Crystal; Symmetry; Case; Functional; Remark; Result
Br1 F3 H11 P1 Se14; #2; -; ML-hybrid DFT (HSE06); -; estimated band gap 2.58 eV
Ti2Pd3 on GaAs(001); -; -; ML-r²SCAN with HSE06 band edges; this method failed a lab check; electron barrier 0.60 eV
a-Nb-Hf-Sb-S (20 at.% Hf, 14 at.% Sb and 14 at.% S, balance Nb); -; -; ML-r²SCAN+rVV10; a learned potential made the glass; Young's modulus 119 GPa
NbSb2(001)/LiOH(001); -; -; ML-r²SCAN+rVV10 with HSE06 band edges; this method failed a lab check; electron barrier 0.99 eV
Cl12 Hg1 Mg5; #5; -; ML-DFT (r2SCAN); -; electronic permittivity by r2SCAN 2.93
BaSi/diamond(001); -; -; ML-r²SCAN with HSE06 band edges; this method failed a lab check; electron barrier 4.04 eV
Cd1 In1 Sb1 Se1; #160; (11-20) surface plane; ML-r²SCAN+rVV10; -; ionization energy 5.10 eV
Pt3Tl gate electrode on a-Al2O3; -; -; ML-DFT (r2SCAN); "a learned potential made the glass; this method failed a lab check"; effective work function 4.70 eV
Ga3(PO4)2·8H2O; C2/m; -; ML-r²SCAN+rVV10; -; hole mass 12.0 m_e
amorphous Ge53S11Te23Se13; -; -; ML-r²SCAN with HSE06's shift; "a learned potential made the glass; this method failed a lab check"; estimated Tauc gap 0.48 eV
TaNi2 on Ge(111); -; -; ML-DFT (r2SCAN); -; interface energy 0.69 J/m²
Al2HfN3; P4/mbm; -; ML-DFT-PBEsol; -; phonon-limited resistivity at 300 K 20.5 μΩ cm